Machine-learning estimates for materials that may not exist

[ML-r²SCAN+rVV10] InTl2NaI4 (space group P2/m), interchange of one Tl atom and one Na atom, charge: 0: energy to exchange two nearby atoms = -0.04 eV
[ML-RPBE] Ti7SiN8 (space group Fm-3m), (100) surface: adsorption energy of CH by RPBE = 1.30 eV
[ML-r²SCAN with HSE06 band edges] WIn2N4 (space group I-42d), Nb-on-W substitution (Nb_W) (remark: further charges may be stable): transition level above valence band (+1/0) = 0.38 eV
[ML-r2SCAN] Zn(N3)2 (zinc azide) (space group C2): shear modulus = 8.1 GPa
[ML-r²SCAN+rVV10 with HSE06 band edges] La2O3 (110) [Ia-3] grown on YTaO4 (010) [P2/c]: valence offset (film less substrate) = 1.30 eV
[ML-r²SCAN+U] Bi7CoNa7Rb14F44(1-11) slab (space group P1): surface energy = 0.31 J/m2
[ML-HSE06 + SOC] In0.625Ga0.375As0.9375P0.0625/Al0.9375Ga0.0625As0.8125Sb0.1875 on InP(001) (remark: this method failed a lab check): hole barrier from the first layer into the second = 0.18 eV
[ML-vdW-DF-cx] Bi2Hf2C(001) slab (space group I4/mmm): work function = 4.38 eV
[ML-r²SCAN+rVV10 with HSE06 band edges] BaCu4S3 (010) [Cmcm] grown on ZrO2 (100) [P42/nmc], lattice match 2: valence offset (film less substrate) = 3.17 eV
[ML-r2SCAN] a-Nb16.4Ti12.8Ta1.2O69.6 (remark: a learned potential made the glass): static dielectric constant = 27.1
[ML-r²SCAN+rVV10] amorphous boron-tellurium-selenium (28 at.% B, 49 at.% Te and 23 at.% Se) (remark: a learned potential made the glass): Young's modulus = 20.4 GPa
[ML-r²SCAN+rVV10 with HSE06 band edges] Pm-3m ErMg(111) on P63/mmc Sc2O2S(0001) (remark: this method failed a lab check; 4f levels left out): electron barrier = 0.38 eV
[ML-HSE06] Cs2Cu2TiTe4 (space group C222): predicted band gap = 1.59 eV
[ML-r²SCAN+rVV10 with HSE06 band edges] Cs2Te3 (space group Cmc21), F-on-Te substitution (F_Te), growth conditions giving the lowest defect formation energy (remark: further charges may be stable): formation energy with Fermi level in mid gap = 0.99 eV
[ML-r2SCAN] amorphous platinum-iron-silicon alloy (68 at.% Pt, 22 at.% Fe and 10 at.% Si) (remark: a learned potential made the glass): density = 14.27 g/cm³
[ML-r2SCAN] CuNdCaSe3(100) slab (space group Pnma), from the bulk band edges (remark: 4f levels left out): ionization potential = 5.34 eV